ML-r2SCAN+rVV10 gives a film of Li(110) on TaN-terminated ε-TaN-type TaN(11−21) (remark: this method failed a lab check) a contact angle of 0 degrees.

ML-r2SCAN gives DyZrCo₃ (Immm) (remark: 4f moments left out) a largest atomic moment of 1.5 μB.

ML-r2SCAN gives Ag₄CdSi₂S₇ (Cc) a r2SCAN gap without the coupling of 1.8 eV.

ML-r2SCAN predicts that MgGaF5 (P4/ncc) has a cohesive energy of 4.5 eV/atom.

ML-HSE06 predicts that Ga₅As₂SbTe₃ (Pmm2) has a reflectance below the gap of 0.28.

ML-r2SCAN predicts that Sr₂PdGeGa₂ (Ibam) has a permittivity at 633 nm (ε2) of 17.

ML-r2SCAN+rVV10 shifted to the HSE06 gap predicts that Sb₂O₃(SO₄) (Pmn2₁) has an onset of direct absorption at 1 per μm of 4.8 eV.

ML-r2SCAN+rVV10 gives Fm-3m BaF2(110) on I-42d CuGaS2(101) a shortest distance across of 1.9 Å.